Machine-learning estimates, not calculations

Compound; Symmetry; Case; Theory; Result
silicon; -; nearest-neighbour pair of Pd substituting for Si and the F_Si substitutional defect; estimated HSE06; binding energy (positive if they attract) (F_Si(0) + Pd_Si(0) → F_Si–Pd_Si(0)) 2.11 eV
monoclinic HfO2; -; Ca on the Hf site next to an extra, interstitial Fe atom; estimated HSE06; complex binding energy for total charge +2 2.36 eV
InGaZnO4; P2/m; Ti on interstitial sites [+2], ordered crystalline; ML-predicted HSE06; diffusion barrier 1.2 eV
β-Ga2O3; -; nearest-neighbor pair of a Li_Ga substitution and In in place of one Ga atom; ML-estimated HSE06; binding energy associated with In_Ga(0) + Li_Ga(+1) → In_Ga–Li_Ga(+1) 0.09 eV
rutile SnO2; -; Y on Sn moving with a neighbouring V_Sn, q = -5; ML-predicted r2SCAN; migration enthalpy 2.65 eV
hafnon, HfSiO4; -; Al_Si-P_O complex; ML-predicted HSE06; binding energy (positive if they attract) (Al_Si(-1) + P_O(-1) → Al_Si–P_O(-2)) -0.68 eV
MgO; Fm-3m; Ba on Mg's site next to interstitial Cr; estimated HSE06; neutral binding energy 0.27 eV
ZnS; F-43m; As interstitial with charge +1, zinc-blende; surrogate HSE06; energy barrier for diffusion (excluding formation) 0.78 eV
argutite (GeO2); -; As-on-O substitution adjacent to the La-on-Ge substitution; surrogate HSE06; complex binding energy for total charge -2 -0.43 eV
zinc-blende GaAs; -; lutetium substituting for gallium next to a fluorine atom at an interstitial site; estimated HSE06; binding energy when E_F lies at the valence band's top 0.37 eV
anatase TiO2; -; Sb substituting Ti and migrating via a Ti vacancy in the -3 charge state; estimated r2SCAN; long-range migration barrier 2.6 eV
fluorite-type NiSi2; -; interstitial F; estimated r2SCAN; diffusion barrier 0.73 eV